Machine-learning estimates, not calculations

1. Hf(0001) (P6_3/mmc)/BaSnO3(110) (Pm-3m): estimated r²SCAN+rVV10 (remark: this method failed a lab check: work of separation) interface separation energy 4.02 J m-2
2. MgH2(110) (P4_2/mnm)/BaZnO2(01-12) (P3_121): estimated r²SCAN+rVV10 interface separation energy 1.51 J m-2
3. P3121 B2O3(01-11) on I41/amd NbBO4(110): estimated r²SCAN+rVV10 interface separation energy 0.39 J m-2
4. NiSi2(111) (Fm-3m)/Cu2O(111) (Pn-3m): estimated r²SCAN+rVV10 (remark: this method failed a lab check: work of separation) interface separation energy 2.06 J m-2
5. Hf2Ge(112) (I4/mcm)/PrHg(111) (Pm-3m): estimated r²SCAN+rVV10 interface separation energy 2.73 J m-2
6. Pa(101) (I4/mmm)/Fe4N(100) (Pm-3m): estimated r²SCAN+rVV10 interface separation energy 4.4 J m-2
7. Rb2S(110) (Fm-3m)/AgCl(100) (Fm-3m): estimated r²SCAN+rVV10 interface separation energy 0.77 J m-2
8. TiSb2(110) (I4/mcm)/HfS2(0001) (P-3m1): estimated r²SCAN+rVV10 (remark: this method failed a lab check: work of separation) interface separation energy 0.31 J m-2